ML-HSE06 on a learned potential's paths gives migration of the Sr vacancy in Na₃Sr₁₄Si₇SbO₂₉ in P2₁/c, no. 14 (ion charge: 2, path: the easiest) a migration barrier of 1.48 eV. ML-hybrid DFT (HSE06) gives Y₂Bi₁₂AsIrO₂₄ in R3̄, no. 148 a predicted band gap of 2.19 eV. ML-r2SCAN+rVV10 gives amorphous Ge41Sb45Te14 (remark: a learned potential made the glass) a density of 5.79 g/cm³. ML-DFT (r2SCAN) gives WO₂(TeO₃) in P2₁/m, no. 11 an electronic permittivity of 4.81. ML-DFT (r2SCAN) gives the lanthanum niobium nitride La₃Nb₂N₆ in I4/mmm, no. 139 a resistivity at 300 K of 68 μΩ cm. ML-hybrid DFT (HSE06) gives the Ti-Ir-Ga compound TiIr₆Ga₅ in Immm, no. 71 a predicted band gap of 0.00 eV. ML-hybrid DFT (HSE06) predicts that TlTa₄Te₆Se₂ in Imm2, no. 44 has a predicted band gap of 0.00 eV. ML-r2SCAN+rVV10 with HSE06 band edges gives the KZnF₃(100)/HfPdSn(110) interface a valence offset (film less substrate) of -4.62 eV. ML-r2SCAN with HSE06's shift gives amorphous 90.6SiO₂-4.2Al₂O₃-5.2ZrO₂ (mol%) (remark: a learned potential made the glass; this method failed a lab check) a predicted Tauc gap of 6.19 eV. ML-DFT (r2SCAN) predicts that the nickel silver boride Ni₂AgB₂ in R3̄m, no. 166 has a resistivity at 300 K of 12.6 μΩ cm. ML-DFT (r2SCAN) predicts that the V-Cu-Al compound V₃Cu₂Al in P4/mmm, no. 123 has a bulk modulus of 139 GPa. ML-DFT (r2SCAN) gives V2O5 in C2/c a predicted band gap of 1.66 eV. ML-DFT (r2SCAN) predicts that a neutral Cd-site vacancy in yttrium cadmium fluoride Y₇CdF₂₃ in Pm, no. 6 (Cd-rich growth conditions) has a defect formation energy of 9.08 eV. ML-r2SCAN+rVV10 with HSE06 band edges gives NiSi(001)/Ca₄Al₆O₁₃(100) (remark: this method failed a lab check) an electron barrier of 1.40 eV. ML-r2SCAN+rVV10 with HSE06 band edges gives RuAl(110) on SnO2(110) (rutile structure) an electron barrier of -0.24 eV. ML-DFT (r2SCAN) gives Ti₇SiO₁₆ in Fmmm, no. 69 an electronic permittivity by r2SCAN of 6.19. ML-DFT (r2SCAN) predicts that the Sc-Ni-Ag compound Sc₆NiAg₂ in Amm2, no. 38 has an energy of formation of -0.20 eV per atom. ML-r2SCAN+rVV10 gives a hexagonal MoS₂(0001)/Rb₂SnCl₆(110) stack (remark: this method failed a lab check) a work of separation of 0.19 J/m². ML-DFT (r2SCAN) predicts that a (015) slab of titanium germanide Ti₆Ge in Immm, no. 71 has an adsorption energy of F by r2SCAN of -3.00 eV. ML-r2SCAN+rVV10 predicts that CsLiGaF5 in C2/c has a mean electron mass of 0.58 electron masses. ML-DFT (r2SCAN) gives the interface between Ni₃B and ZnO(0001̄) an interface energy of 1.73 J/m². ML-r2SCAN with HSE06 band edges predicts that Fe substituting for Be in BeZnSi₂P₄ in I4̄, no. 82 (remark: further charges may be stable) has a transition level above valence band (0/-1) of 1.65 eV. ML-r2SCAN+rVV10 with HSE06 band edges predicts that Pd(111) on Mg-ended KMgF3(001) (cubic perovskite structure) has an electron barrier of 5.28 eV. ML-r2SCAN+rVV10 with HSE06 band edges gives Ni₃P(110)/rhombohedral Al₂O₃(011̄2), coincidence cell 2 (remark: this method failed a lab check) an electron barrier of 4.15 eV. ML-DFT (r2SCAN) predicts that the V-Cu-Pt-Rh compound V₆CuPt₉Rh₆ in Immm, no. 71 has a plasma frequency of 3.28 eV. ML-hybrid DFT (HSE06) gives C₃₀H₂₄CoN₄O₁₄ in P1̄, no. 2 an electronic permittivity of 2.92. an ML model of a learned potential gives amorphous 40.8La₂O₃-47.9SiO₂-11.3HfO₂ (mol%) a density of 5.23 g/cm³. ML-DFT (r2SCAN) predicts that Na6MgAl4SnO12 in C2 has an electronic permittivity of 2.80. ML-r2SCAN+rVV10 predicts that amorphous Ga₇Te₄₉Se₄₄ (remark: a learned potential made the glass) has a density of 5.17 g/cm³. an ML model of a learned potential gives amorphous Si₀.₆₇Sc₀.₂₈Ta₀.₀₅O₁.₀₄₃N₀.₅₆₁ a density of 3.27 g/cm³. ML-r2SCAN+rVV10 with HSE06 band edges gives the TlAlF₄(001)/LiC(011) interface a valence offset (film less substrate) of -0.73 eV. ML-r2SCAN+rVV10 gives Pb(111) on MoN(0001) (δ-MoN structure) (remark: this method failed a lab check) a work of separation of 1.38 J/m².